Formula	Theory	Remark	Static k value
amorphous Zn42Sb34Ga24 oxide	ML-DFT-r2SCAN	a learned potential made the glass	13.8
B–La–Zr–O glass (21.1 at.% B, 9.2 at.% La, 8.1 at.% Zr and 61.6 at.% O)	ML-DFT-r2SCAN	a learned potential made the glass	13.0
CrAsSe glass (atomic ratio Cr:As:Se = 20:53:27)	ML-DFT-r2SCAN	a learned potential made the glass	15.6
amorphous Ni67Si33 oxynitride with 43% N	ML-DFT-r2SCAN	a learned potential made the glass	11.1